Compound & Method & Valence band offset E$_v$(LuNbO$_4$) − E$_v$(YN) [eV] \\
\hline
YN(100) covered by LuNbO$_4$(010) & ML-r2SCAN+rVV10 with HSE06 band edges & -3.57 \\